Estimates, from a fitted model

Columns: ML-estimated static dielectric constant; ML-estimated thermal conductivity [W/(cm K)]; ML-estimated melting point T_m [K]; ML-estimated atomic volume Ω [Å³ per atom]; ML-estimated bulk modulus K [GPa]
NdCH<sub>5</sub>S<sub>2</sub>ClO<sub>8</sub> 6.7, 0.0115, 643, 12.01, 33.3
calcium strontium manganese oxide (Ca<sub>0.44</sub>Sr<sub>0.56</sub>MnO<sub>3</sub>) 37.4, 0.0244, 1860, 10.92, 168
CoReH4C4N2O4 4.75, 0.0289, 688, 12.87, 25.1
dysprosium niobium iron oxide (DyNb<sub>0.8</sub>Fe<sub>0.2</sub>O<sub>4</sub>) 19.4, 0.0229, 1947, 12.33, 173
Ba<sub>2</sub>La<sub>0.036</sub>NbInS<sub>0.5</sub>O<sub>5.554</sub> 33.0, 0.0219, 1919, 15.27, 128
Fe<sub>2</sub>SiO<sub>5</sub> 13.9, 0.075, 1657, 10.78, 162
Gd3Ta3Si3Ir2S21 15.9, 0.0152, 1413, 21.1, 49.9
BaCa<sub>2</sub>Si<sub>2</sub>O<sub>7</sub> 10.9, 0.0196, 1901, 13.87, 92
CaSi<sub>2</sub>(AsO<sub>4</sub>)<sub>2</sub> 8.0, 0.0223, 1148, 13.52, 58
SiP<sub>4</sub>S<sub>8</sub> 10.7, 0.0184, 642, 23.2, 16.9
PbZr0.26Ti0.74O3 166, 0.0158, 1401, 13.23, 78
indium iron tin oxide (InFeSnO<sub>5</sub>) 14.9, 0.074, 1754, 11.99, 181
Ce2LuNbO7 26.5, 0.0121, 2291, 13.82, 129
rubidium tantalum niobium oxide (RbTa<sub>0.73</sub>Nb<sub>0.27</sub>O<sub>3</sub>) (Pbcm) 86, 0.0188, 1607, 15.57, 85
CaSiP<sub>2</sub>O<sub>8</sub> (C2/c) 7.5, 0.0381, 1316, 11.04, 95
Se0.8721Te0.0969Mn0.026Mo0.005O2 12.4, 0.0168, 698, 14.91, 33.0
Sr3Ga3P5O20 8.7, 0.0224, 1494, 12.24, 76
Sr<sub>4</sub>PrB<sub>3</sub>O<sub>10</sub> 11.1, 0.0141, 1801, 14.02, 84
BiNbCu<sub>0.007</sub>V<sub>0.0058</sub>As<sub>0.0002</sub>O<sub>4.022</sub> (Pnna) 47.2, 0.0164, 1438, 13.81, 96
palladium bromide (PdBr) 9.9, 0.081, 759, 22.7, 32.1
Dy2Co(SO4)2(TeO3)2 9.2, 0.0167, 1144, 13.53, 52
BeCr1.97Bi0.03S4 10.6, 0.0403, 1739, 16.56, 98
magnesium molybdenum tungsten oxide (MgMo<sub>0.9</sub>W<sub>0.1</sub>O<sub>4</sub>) 6.7, 0.0240, 1375, 13.56, 84
KGdPrH<sub>2</sub>O<sub>2</sub> (I4/mmm) 15.5, 0.051, 1487, 16.05, 65